Approximate values from a learned model:

MnSe2O5 (space group Pbcn, #60) by ML-HSE06 hybrid DFT => high-frequency dielectric constant 3.46
Sc2UO6 (space group C2/m, #12) by ML-HSE06 hybrid DFT => high-frequency dielectric constant 4.61